Compound	Space group	Theory	Long-wavelength refractive index
Cs2Np2O7	C2/m	ML-r2SCAN shifted to the HSE06 gap	1.92
C₁₄H₁₈Br₃NO₂P	P2₁, No. 4	ML-r2SCAN+rVV10 shifted to the HSE06 gap	1.75
Ba₃Sr₂Th₃In₂Te₁₄	P2₁2₁2₁, No. 19	ML-r2SCAN+rVV10 shifted to the HSE06 gap	2.95
cesium strontium lanthanum chloride (CsSrLaCl₆)	P3̄1c, No. 163	ML-r2SCAN+rVV10 shifted to the HSE06 gap	1.571
NaLuPo₂	R3̄m, No. 166	ML-r2SCAN+rVV10 shifted to the HSE06 gap	2.90
Rb₄CaGeF₁₀	Pm, No. 6	ML-r2SCAN shifted to the HSE06 gap	1.421
Tl₃BrCl₂	Immm, No. 71	ML-r2SCAN+rVV10 shifted to the HSE06 gap	2.14
barium lutetium cobalt oxide (BaLu₂CoO₅)	Pnma, No. 62	ML-r2SCAN+U shifted to the HSE06 gap	2.03